Estimates, from a fitted model

Columns: ML-estimated highest phonon frequency [cm-1]; ML-estimated Debye temperature Θ_D [K]; ML-estimated thermal conductivity [W/mK]; ML-estimated volume modulus [GPa]
Ag0.9Na2.1YCl6 278 202 0.60 23
DyGa₂Si₂ [P-3m1] 360 333 33 90
Mg₀.₉₁Fe₀.₀₉O 533 861 9 160
CsNbC₂ 1239 228 12 48
Nb₂S₅ 489 293 3.0 46
Ga₀.₂₅Ge₀.₇₅ 259 304 22 63
aluminum(II) oxide (AlO) [Pnnm] 761 653 18 120
N₆Cl₄O₂ [P2₁/c] 1600 171 1.7 7.5
Cr12Si2Hg3Te21S4 416 189 1.0 48
NaAgN₂ 1389 267 3.4 35
Mo₁.₂S₁.₈H₂O₁₀ [P-1] 2527 290 2.3 21
Li2Ho3Co3PdO11 681 415 2.7 150
Bi₂Se₂O₇ 782 247 1.3 54
Cs₄Mn₂O₂₁Ta₂W₄ 964 307 1.4 90
SrCu₂F₆ [I4/mmm] 529 340 2.0 61
Tl₀.₇₅Na₀.₂₅S 324 157 0.49 27